Machine-learning estimates, not calculations

Pnma MoO3(100) on P-3m1 Sm2O2Se(01-11) / ML-predicted r2SCAN+rVV10 / W_sep: 0.77 J/m^2
V2AlC(0001)/PrB6(111) interface / ML-predicted r2SCAN+rVV10 / W_sep: 4.05 J/m^2
Pd3S(001)/Cr(100) interface / ML-predicted r2SCAN+rVV10 / W_sep: 3.5 J/m^2
TaO2(110)/ZrPtGe(100) interface / ML-predicted r2SCAN+rVV10 / W_sep: 2.4 J/m^2
tetragonal MoO2(001)/BaMoO4(001) interface / ML-predicted r2SCAN+rVV10 (remark: this method failed a lab check: work of separation) / W_sep: 1.05 J/m^2
BaTe(100)/FeSi(100) interface / ML-predicted r2SCAN+rVV10 / W_sep: 1.04 J/m^2
Fm-3m CaS(100) on R-3m SrCN2(01-12) / ML-predicted r2SCAN+rVV10 / W_sep: 0.85 J/m^2
Cu2ZnGeS4(001)/PtP2(100) interface / ML-predicted r2SCAN+rVV10 / W_sep: 0.95 J/m^2
NiGe(011)/Ca(100) interface / ML-predicted r2SCAN+rVV10 / W_sep: 2.27 J/m^2
TiSi2(001) [Cmcm]/IrGe(001) interface / ML-predicted r2SCAN+rVV10 / W_sep: 2.81 J/m^2
NbGa3(101)/Ag2F(01-11) interface / ML-predicted r2SCAN+rVV10 / W_sep: 2.05 J/m^2
YbSi2(11-20)/Pd(111) interface / ML-predicted r2SCAN+rVV10 / W_sep: 3.94 J/m^2
IrGe(001)/TbAs(100) interface / ML-predicted r2SCAN+rVV10 / W_sep: 1.7 J/m^2
CuAu(101)/Ta-terminated tungsten carbide-structured TaN(0001) stack / ML-predicted r2SCAN+rVV10 (remark: this method has passed no lab check, and failed one on pairs that react) / W_sep: 4.3 J/m^2
I41/amd YSi2(103) on P63/mmc Zr(10-10) / ML-predicted r2SCAN+rVV10 / W_sep: 2.99 J/m^2
Rh(001)/CoSi(001) stack / ML-predicted r2SCAN+rVV10 (remark: this method has passed no lab check, and failed one on pairs that react) / W_sep: 4.41 J/m^2